Pt3Sn(111)–BaF2(111) interface by ML-r2SCAN+rVV10 with HSE06 band edges -> Schottky barrier height for electrons 4.02 eV
Cd(0001)–SrO(001) interface by ML-r2SCAN+rVV10 with HSE06 band edges -> Schottky barrier height for electrons 2.29 eV
Be(0001)–ThO2(111) interface by ML-r2SCAN+rVV10 with HSE06 band edges -> Schottky barrier height for electrons 2.68 eV
Rh(111)–LiF(110) interface by ML-r2SCAN+rVV10 with HSE06 band edges -> Schottky barrier height for electrons 6.34 eV
Tl(0001)–LaScO3(100) interface by ML-r2SCAN+rVV10 with HSE06 band edges -> Schottky barrier height for electrons 2.28 eV
Ni(001)–diamond-structured C(001) interface by ML-r2SCAN+rVV10 with HSE06 band edges -> Schottky barrier height for electrons 4.38 eV
Mg(0001)–KCl(110) interface by ML-r2SCAN+rVV10 with HSE06 band edges -> Schottky barrier height for electrons 2.11 eV
CuPd(110)–AlN(11−20) interface by ML-r2SCAN+rVV10 with HSE06 band edges -> Schottky barrier height for electrons 3.30 eV
Fe(110)–tetragonal zirconia-structured HfO2(001) interface by ML-r2SCAN+rVV10 with HSE06 band edges -> Schottky barrier height for electrons 1.85 eV
Cd(0001) on Zr-ended SrZrO3(010) (orthorhombic perovskite structure) by ML-r2SCAN+rVV10 with HSE06 band edges -> Schottky barrier height for electrons 1.80 eV
Pb(001)–BaO(110) interface by ML-r2SCAN+rVV10 with HSE06 band edges -> Schottky barrier height for electrons 0.59 eV
Mo(110) on Ti-ended PbTiO3(100) (tetragonal perovskite structure) by ML-r2SCAN+rVV10 with HSE06 band edges -> Schottky barrier height for electrons 0.39 eV
Pb(111)–LiYF4(112) interface by ML-r2SCAN+rVV10 with HSE06 band edges -> Schottky barrier height for electrons 3.74 eV
Os(0001)–LiNbO3(11−20) interface by ML-r2SCAN+rVV10 with HSE06 band edges -> Schottky barrier height for electrons 1.36 eV
Rh(111) on Ta2O5(111) (B-type pentoxide structure) by ML-r2SCAN+rVV10 with HSE06 band edges -> Schottky barrier height for electrons 1.47 eV
Zn(0001) on KCl(001) (rock salt structure) by ML-r2SCAN+rVV10 with HSE06 band edges -> Schottky barrier height for electrons 3.03 eV
AgMg(110)–B2O3(01−11) interface by ML-r2SCAN+rVV10 with HSE06 band edges -> Schottky barrier height for electrons 2.38 eV
Ga(010)–Nb2O5(110) interface by ML-r2SCAN+rVV10 with HSE06 band edges -> Schottky barrier height for electrons 0.74 eV
Ta(110)–LiF(110) interface by ML-r2SCAN+rVV10 with HSE06 band edges -> Schottky barrier height for electrons 4.87 eV
Al(001) on Nb2O5(111) (B-type pentoxide structure) by ML-r2SCAN+rVV10 with HSE06 band edges -> Schottky barrier height for electrons 0.31 eV
Cu(111)–CaTiO3(001) interface by ML-r2SCAN+rVV10 with HSE06 band edges -> Schottky barrier height for electrons 0.26 eV
Cu(111) on InTaO4(010) (wolframite structure) by ML-r2SCAN+rVV10 with HSE06 band edges -> Schottky barrier height for electrons 1.98 eV
La(001)–MgWO4(010) interface by ML-r2SCAN+rVV10 with HSE06 band edges -> Schottky barrier height for electrons 0.47 eV
Pb(111)–B2O3(01−11) interface by ML-r2SCAN+rVV10 with HSE06 band edges -> Schottky barrier height for electrons 2.64 eV
Sn(100)–layered boron nitride-structured BN(0001) interface by ML-r2SCAN+rVV10 with HSE06 band edges -> Schottky barrier height for electrons 2.94 eV
Li(110)–SrF2(110) interface by ML-r2SCAN+rVV10 with HSE06 band edges -> Schottky barrier height for electrons 1.60 eV
CuZn(110)–ZnO(10−10) interface by ML-r2SCAN+rVV10 with HSE06 band edges -> Schottky barrier height for electrons 0.30 eV
V(110)–Zr-terminated SrZrO3(101) interface by ML-r2SCAN+rVV10 with HSE06 band edges -> Schottky barrier height for electrons 1.25 eV
Cr(110)–HfGeO4(001) interface by ML-r2SCAN+rVV10 with HSE06 band edges -> Schottky barrier height for electrons 1.86 eV
Fe(110)–CaF2(110) interface by ML-r2SCAN+rVV10 with HSE06 band edges -> Schottky barrier height for electrons 3.70 eV
Au(111) on AlN(10−10) (wurtzite structure) by ML-r2SCAN+rVV10 with HSE06 band edges -> Schottky barrier height for electrons 3.37 eV
Pt(001)–MgO(110) interface by ML-r2SCAN+rVV10 with HSE06 band edges -> Schottky barrier height for electrons 3.63 eV